At the ML-DFT-HSE06 level, the (010) triclinic B$_{4}$O$_{11}$Sr$_{2}$Y$_{2}$ surface (P$\bar{1}$) (from the bulk band edges) shows an ionization energy of 7.08 eV.
At the ML-DFT-r2SCAN level, the (101) tetragonal Hf$_{2}$Mg surface (I4/mmm) shows a work function of 3.70 eV.